Rough figures, taken from calculations and perturbed at random

* monoclinic hafnium oxide [P21/c], vacancy-mediated carbon diffusion on the oxygen sublattice, neutral charge state: approximate DFT-HSE06 migration energy barrier along the [0 1 0] direction 2.91 eV
* α-alumina, Mg_{Al}-Va_{Al} pair: approximate DFT-HSE06 (remark: Mg_Al–v_Al(+2) can rearrange into a lower defect; the host may rearrange around Mg_Al–v_Al(+2); Mg_Al–v_Al can rearrange into a lower defect; v_Al(+2) can rearrange into a lower defect; the host may rearrange around v_Al(+2); v_Al can rearrange into a lower defect) binding energy E_b for (Mg_{Al}–Va_{Al})^2+ from Mg_{Al}^0 + Va_{Al}^2+ (positive means attraction) 1.18 eV